# Estimates from a network trained on simulations (not calculations)

Calculations on Na₆VH₈ (sodium vanadium hydride) (Fm3̄m) with ML-r2SCAN shifted to the HSE06 gap yield a refractive index at long wavelengths of 1.65. Calculations on Ta₄WGa₅ intermetallic (P4/mmm) with ML-DFT (r2SCAN) yield an interband ε2 (1.25 eV) of 29.9. Calculations on NiTe3Pt (P-6m2) with ML-DFT (r2SCAN) yield a reflectance (450 nm) of 58.0 %. Calculations on Al₂W₄Mo₃ intermetallic (P31m) with ML-DFT (r2SCAN) yield a plasmonic quality −ε1/ε2 at 633 nm of 0.00. With ML-r2SCAN with HSE06 band edges, we obtain for a Fe-on-Zn substitution (FeZn) in Cs₂Zn₃SnP₄ (cesium zinc tin phosphide) (Cm) (growth conditions giving the lowest defect formation energy) (remark: further charges may be stable) a formation energy with Fermi level at valence band top (charge +2) of 0.75 eV. With ML-DFT (r2SCAN), we obtain for Fe₄Co₂Sb₃O₁₅ (Pn3̄) a mean phonon frequency of 369 cm-1. With ML-DFT (r2SCAN), we obtain for Zr2NiGa3 (Cm) a least unscreened plasma energy over polarisations of 2.85 eV. Calculations on Mg₁₃O₁₅ (magnesium oxide) (P1̄) with ML-r2SCAN+U shifted to the HSE06 gap yield a predicted onset above band gap of 0.110 eV. With ML-DFT (r2SCAN), we obtain for HfTa₃Mn₄ intermetallic (P4/mmm) a reflectance (550 nm) of 57.1 %. Calculations on Ti₆OGa (Pm3̄) with ML-DFT (r2SCAN) yield a Debye temperature of 523 K. Calculations on La2ZnCaO6 (R-3) with ML-r2SCAN+U shifted to the HSE06 gap yield a birefringence at long wavelengths of 0.200. Calculations on KMg₄Ga₅S₁₂ (potassium magnesium gallium sulfide) (P1) with ML-DFT (r2SCAN) yield a density of 2.81 g/cm³. Calculations on Sc₄Os₇Mg₆ intermetallic (Im3̄m) with ML-DFT (r2SCAN) yield a Debye temperature of 309 K. With ML-DFT (r2SCAN), we obtain for K₂NiO₃ (potassium nickel oxide) (Cmcm) a lead of parallel spins over the best other order of -73 meV per magnetic atom. Calculations on the interface between iridium(111) and cubic perovskite-structured potassium tantalate (110) with ML-r2SCAN+rVV10 (remark: this method failed a lab check) yield a contact angle of 132 degrees. With ML-DFT (r2SCAN), we obtain for ScPt2 (I4/mmm) a reflectance (550 nm) of 53.5 %.